Machine-learning estimates for known or invented materials:

AgTaO<sub>3</sub>/SrZrO<sub>3</sub> heterostructure grown on PbSn<sub>0.75</sub>Ti<sub>0.25</sub>O<sub>3</sub>(001) | an ML model of a dielectric-dependent hybrid + SOC (remark: this method failed a lab check) | electron barrier from the first layer into the second: 1.62 eV
PbSn<sub>x</sub>Ti<sub>1−x</sub>O<sub>3</sub> (x = 0.25)/SrHfO<sub>3</sub> heterostructure grown on Sr<sub>0.5</sub>Pb<sub>0.5</sub>ZrO<sub>3</sub>(001) | an ML model of a dielectric-dependent hybrid + SOC (remark: this method failed a lab check) | electron barrier from the first layer into the second: 2.66 eV
SrHfO<sub>3</sub>/NaTa<sub>x</sub>Sb<sub>1−x</sub>O<sub>3</sub> (x = 0.5) heterostructure grown on KTa<sub>0.25</sub>Nb<sub>0.75</sub>O<sub>3</sub>(001) | an ML model of a dielectric-dependent hybrid + SOC (remark: this method failed a lab check) | electron barrier from the first layer into the second: -1.61 eV
β-(Al<sub>x</sub>Ga<sub>1−x</sub>)<sub>2</sub>O<sub>3</sub> (x = 0.375)/β-(Al<sub>x</sub>In<sub>1−x</sub>)<sub>2</sub>O<sub>3</sub> (x = 0.75) heterostructure grown on β-Al<sub>0.75</sub>Ga<sub>1.25</sub>O<sub>3</sub>(010) | an ML model of a dielectric-dependent hybrid + SOC (remark: this method failed a lab check) | electron barrier from the first layer into the second: -0.06 eV
LaAl<sub>x</sub>Sc<sub>1−x</sub>O<sub>3</sub> (x = 0.75)/CaTiO<sub>3</sub> heterostructure grown on PbHfO<sub>3</sub>(001) | an ML model of a dielectric-dependent hybrid + SOC (remark: this method failed a lab check) | electron barrier from the first layer into the second: -2.10 eV
La0.5Bi0.5Sc0.5Y0.5O3/LaScO3 on SrTiO3(001) | an ML model of a dielectric-dependent hybrid + SOC (remark: this method failed a lab check) | electron barrier from the first layer into the second: 1.49 eV
Sr<sub>0.5</sub>Pb<sub>0.5</sub>Hf<sub>0.25</sub>Sn<sub>0.75</sub>O<sub>3</sub>/LaScO<sub>3</sub> heterostructure grown on GdScO<sub>3</sub>(001) | an ML model of a dielectric-dependent hybrid + SOC (remark: this method failed a lab check) | electron barrier from the first layer into the second: 1.52 eV
β-AlGaO<sub>3</sub>/β-Al<sub>0.25</sub>In<sub>0.5</sub>Ga<sub>1.25</sub>O<sub>3</sub> heterostructure grown on β-Al<sub>1.25</sub>In<sub>0.5</sub>Ga<sub>0.25</sub>O<sub>3</sub>(−201) | an ML model of a dielectric-dependent hybrid + SOC (remark: this method failed a lab check) | electron barrier from the first layer into the second: -0.79 eV
PbTiO3/KTa0.5Nb0.5O3 on YGaO3(001) | an ML model of a dielectric-dependent hybrid + SOC (remark: this method failed a lab check) | electron barrier from the first layer into the second: -0.26 eV
β-(Al<sub>x</sub>In<sub>1−x</sub>)<sub>2</sub>O<sub>3</sub> (x = 0.75)/β-AlIn<sub>x</sub>Ga<sub>1−x</sub>O<sub>3</sub> (x = 0.5) heterostructure grown on β-Ga<sub>2</sub>O<sub>3</sub>(010) | an ML model of a dielectric-dependent hybrid + SOC (remark: this method failed a lab check) | electron barrier from the first layer into the second: -0.79 eV
CaSnO3/La0.5Bi0.5Al0.25Sc0.75O3 on SrSnO3(001) | an ML model of a dielectric-dependent hybrid + SOC (remark: this method failed a lab check) | electron barrier from the first layer into the second: 0.57 eV
PbZrO<sub>3</sub>/LaAl<sub>x</sub>Y<sub>1−x</sub>O<sub>3</sub> (x = 0.5) heterostructure grown on SrSnO<sub>3</sub>(001) | an ML model of a dielectric-dependent hybrid + SOC (remark: this method failed a lab check) | electron barrier from the first layer into the second: 2.44 eV
β-Ga2O3/β-AlIn0.25Ga0.75O3 on β-Lu2O3(010) | an ML model of a dielectric-dependent hybrid + SOC (remark: this method failed a lab check) | electron barrier from the first layer into the second: 0.69 eV
PbHfO3/KNbO3 on KNbO3(001) | an ML model of a dielectric-dependent hybrid + SOC (remark: this method failed a lab check) | electron barrier from the first layer into the second: -0.89 eV
LaScO<sub>3</sub>/YGaO<sub>3</sub> heterostructure grown on BaSn<sub>0.5</sub>Ge<sub>0.5</sub>O<sub>3</sub>(001) | an ML model of a dielectric-dependent hybrid + SOC (remark: this method failed a lab check) | electron barrier from the first layer into the second: -0.64 eV
β-(In<sub>x</sub>Ga<sub>1−x</sub>)<sub>2</sub>O<sub>3</sub> (x = 0.125)/β-Al<sub>1.25</sub>In<sub>0.5</sub>Ga<sub>0.25</sub>O<sub>3</sub> heterostructure grown on β-Al<sub>0.5</sub>In<sub>0.25</sub>Ga<sub>1.25</sub>O<sub>3</sub>(010) | an ML model of a dielectric-dependent hybrid + SOC (remark: this method failed a lab check) | electron barrier from the first layer into the second: 0.64 eV